Estimated by a model fitted to DFT

* film of tetragonal chromium dioxide (110) on orthorhombic platinum dioxide (010): ML-predicted r²SCAN+rVV10 (remark: this method failed a lab check: work of separation) ideal work of separation 0.93 J m-2
* Fd-3m ScNi2(110) on P42/mnm MgSb2O6(100): ML-predicted r²SCAN+rVV10 (remark: this method failed a lab check: work of separation) ideal work of separation 3.96 J m-2
* film of cubic tantalum carbide (100) on rutile-type ruthenium dioxide (100): ML-predicted r²SCAN+rVV10 ideal work of separation 2.06 J m-2
* film of monoclinic SrBi2O4(100) on orthorhombic Sr2SnS4(100): ML-predicted r²SCAN+rVV10 ideal work of separation 0.38 J m-2